Machine-learning estimates, not calculations

estimated r2SCAN+rVV10 predicts that hexagonal ScB2(10-11) deposited on cubic Li2AgSb(100) (remark: this method failed a lab check: work of separation) has a work of separation of 2 J/m².
estimated r2SCAN+rVV10 predicts that tetragonal Hf5Te4(100) deposited on orthorhombic InGaN2(100) [wurtzite (11-20)] (remark: this method failed a lab check: work of separation) has a work of separation of 0.65 J/m².
estimated r2SCAN+rVV10 gives a Bi(0001) coating on TiC(001) (remark: this method has passed no lab check, and failed one on pairs that react) a work of separation of 0.64 J/m².
estimated r2SCAN+rVV10 gives monoclinic CuAl(001) deposited on orthorhombic SrNbO3(100) a work of separation of 1.97 J/m².
estimated r2SCAN+rVV10 gives Pm-3m RuAl(110) on Pnma LaLuO3(100) (remark: this method failed a lab check: work of separation) a work of separation of 1.74 J/m².
estimated r2SCAN+rVV10 predicts that Pnma HfSi(001) on P63mc ZnS(0001)A (remark: this method failed a lab check: work of separation) has a work of separation of 1.44 J/m².
estimated r2SCAN+rVV10 gives hexagonal SrAgP(10-10) deposited on tetragonal NbBO4(110) a work of separation of 0.48 J/m².
estimated r2SCAN+rVV10 predicts that Cu(001) on Ti5Si3(10−10) (Mn5Si3 structure) (remark: this method has passed no lab check, and failed one on pairs that react) has a work of separation of 3.77 J/m².